Estimates for ideal, clean interfaces

| crystal | functional | work of separation per unit area [J/m^2] |
|---|---|---|
| TiAl3 (001) on a Tm (10-10) substrate | ML-r2SCAN+rVV10 | 2.9 |
| PtSb (10-10) on a hexagonal Co (0001) substrate | ML-r2SCAN+rVV10 | 2.2 |